Machine-learning estimates, not calculations

Y2BiO2(001)/HfSiO4(101) was studied in ML-estimated r²SCAN+rVV10 (remark: this method failed a lab check: work of separation), where its work of separation (WoS) equals 1.61 J m-2.
Within ML-estimated r²SCAN+rVV10, LiPb(01-12)/V3Sb(110) is found to have a work of separation (WoS) of 2.71 J m-2.
NiGe(101)/MgAg(100) was studied in ML-estimated r²SCAN+rVV10, where its work of separation (WoS) equals 2.33 J m-2.
Within ML-estimated r²SCAN+rVV10, PdGa(111)/CoPt(101) is found to have a work of separation (WoS) of 3.08 J m-2.
AuSn(10-10)/Cu2ZnSnS4(100) was studied in ML-estimated r²SCAN+rVV10 (remark: this method failed a lab check: work of separation), where its work of separation (WoS) equals 0.95 J m-2.
Within ML-estimated r²SCAN+rVV10, ZrB12(100)/Cu(110) is found to have a work of separation (WoS) of 3.3 J m-2.
Al(111)/Cu2GeTe3(121) was studied in ML-estimated r²SCAN+rVV10, where its work of separation (WoS) equals 1.02 J m-2.
BaAg2(011)/Ir3Si4(100) was studied in ML-estimated r²SCAN+rVV10, where its work of separation (WoS) equals 1.82 J m-2.
Within ML-estimated r²SCAN+rVV10, F-43m AlAs(110) on I-42d CdSnP2(110) is found to have a work of separation (WoS) of 1.79 J m-2.
Within ML-estimated r²SCAN+rVV10, MoP(10-11)/LaAsTe(101) (remark: this method failed a lab check: work of separation) is found to have a work of separation (WoS) of 1.39 J m-2.
Within ML-estimated r²SCAN+rVV10, NbRh3(111)/ZrRh3(111) is found to have a work of separation (WoS) of 5.51 J m-2.
Within ML-estimated r²SCAN+rVV10, TiAl(101) on WO2(111) (tugarinovite type) (remark: this method has passed no lab check, and failed one on pairs that react) is found to have an interfacial cleavage energy of 3 J m-2.
Ir(100)/Ba4Sb2O(101) was studied in ML-estimated r²SCAN+rVV10 (remark: this method failed a lab check: work of separation), where its work of separation (WoS) equals 2.23 J m-2.
CuAlS2(101)/ZnSe(110) was studied in ML-estimated r²SCAN+rVV10, where its work of separation (WoS) equals 0.7 J m-2.
Within ML-estimated r²SCAN+rVV10, NbRu(111)/GdSb(100) is found to have a work of separation (WoS) of 2.98 J m-2.
Sr(0001)/CsBr(110) was studied in ML-estimated r²SCAN+rVV10 (remark: this method failed a lab check: work of separation), where its work of separation (WoS) equals 0.28 J m-2.